Crystal	Symmetry	Method	Remark	Result
Cd(101̄0)/NbRuSb(110)	-	ML-r²SCAN+rVV10 with HSE06 band edges	this method failed a lab check	ΦBn 0.38 eV
Sc₃TaO₇	Cmcm	ML-r2SCAN meta-GGA	-	bulk modulus B0 191 GPa